Estimated by a model fitted to DFT

Q: What does surrogate HSE06 give for nitrogen replacing a germanium atom beside cobalt on the germanium site in diamond-cubic Ge?
A: The binding energy for all-neutral constituents is 1.15 eV.

Task: estimate the ML-estimated HSE06 result for F on O's site next to Si on Sn's site in rutile SnO2.
Answer: binding energy (positive if they attract) (Fermi level at mid-gap) 0.43 eV

Task: estimate the ML-HSE06 result for an extra Na atom between lattice sites immediately neighbouring substitutional Mo on the Al site in wurtzite AlN (P63mc).
Answer: neutral binding energy 2.13 eV

Q: What does surrogate HSE06 give for the Sb_Si-Cu_i complex in hafnon (HfSiO4)?
A: The binding energy (positive if they attract) (Sb_Si(+1) + Cu_i(+1) → Sb_Si–Cu_i(+2)) is -0.16 eV.

Q: What does estimated HSE06 give for one Be atom in an interstitial position next to a vacant Se site in zinc-blende ZnSe (F-43m)?
A: The binding energy when E_F lies at the valence band's top is -1.35 eV.

Q: What does ML-estimated HSE06 give for the first-neighbour pair formed by the Zn_Ge substitutional defect and an extra Cr atom between lattice sites in quartz-type GeO2?
A: The binding energy for E_F pinned at the conduction band's bottom is 1.32 eV.

Q: What does estimated HSE06 give for C on Ga's site next to N on As's site in zinc-blende GaAs (F-43m)?
A: The binding energy associated with C_Ga(-1) + N_As(0) → C_Ga–N_As(-1) is 0.68 eV.

Task: estimate the ML-predicted HSE06 result for W on Hf's site next to interstitial Fe in HfO2 (Pca21).
Answer: binding energy (attraction positive) for W_Hf(+2) + Fe_i(+1) → W_Hf–Fe_i(+3) -0.02 eV